Estimates, from a fitted model

# ML-estimated in-plane lattice constant [Å]; ML-estimated bulk modulus [GPa]; ML-estimated ΔH_f [eV/atom]
HgBa2Sr0.6Ca0.4Cu2O6.22 [P4/mmm] 3.95, 90, -1.91
Tl₂Sn(PS₃)₂ [No. 147] 8.7, 21, -0.41
intermetallic Re₀.₉₁Co₀.₀₉ [No. 194] 4.74, 370, -0.06
BaBi2S [Im-3] 5.84, 39, -1.02
Mo0.29Pd0.71 [Fm-3m] 4.68, 220, -0.07
Ir0.94Sn0.06O2 [P42/mnm] 4.75, 290, -0.90
CaLu₂TiO₆ (calcium lutetium titanium oxide) [No. 148] 6.4, 150, -3.63
Zn₀.₃₄Cu₂.₆₆O₄ (zinc copper oxide) [No. 141] 8.4, 150, -0.71
intermetallic Ni₀.₂₅Os₀.₇₅ [No. 194] 3.13, 340, 0.05
Cs₂SnGe₃Se₉ [No. 176] 10.1, 20, -0.68
Cu1.63Co1.37O4 [Fd-3m] 8.0, 180, -1.02
Ca₂FeSbO₆ [No. 146] 6.11, 170, -2.46
Al₀.₉₅V₀.₀₅H₀.₄₉O₀.₄₉F₂.₆₂ [No. 167] 6.8, 58, -3.32
Sc2C3N6 [R-3c] 6.5, 72, -0.76
intermetallic Zr₂InBi₃ [No. 115] 4.23, 75, -0.47
Ba₃LiNbO₆ (barium lithium niobium oxide) [No. 167] 9.5, 80, -2.99
AuO₂ (gold oxide) [No. 122] 4.96, 75, 0.08
S₃PtN [No. 221] 7.4, 30, 0.03
Bi₀.₅Si₀.₅Te [No. 225] 6.7, 35, -0.19
intermetallic Al₀.₀₆Sn₀.₉₄Mo₃ [No. 223] 5.34, 230, -0.03
intermetallic GdGa₂Co₃ [No. 191] 5.66, 130, -0.41
LaLuS₂O [No. 129] 4.59, 90, -2.94
DyZnPd [P-62m] 7.2, 90, -0.74
intermetallic V₀.₉₆Pd₀.₀₄Co [No. 221] 3.45, 200, -0.18
Zn2FeAu [Fm-3m] 5.59, 130, -0.11
NdFe₂Si₂ (neodymium iron silicide) [No. 139] 3.98, 120, -0.58
Ce₂MgCdS₅ (cerium magnesium cadmium sulfide) [No. 140] 7.8, 68, -1.92
CrTe₀.₉₆Sb₀.₀₄ [No. 194] 4.56, 54, -0.36
NaPd₂Ge₂ (sodium palladium germanide) [No. 129] 4.28, 80, -0.46
La₃Ge₆Pd₂₀ [No. 225] 9.3, 140, -0.69
RbGdTe₂ (rubidium gadolinium telluride) [No. 166] 4.51, 28, -1.59
Cs3AsCl6 [Fm-3m] 11.3, 12, -1.68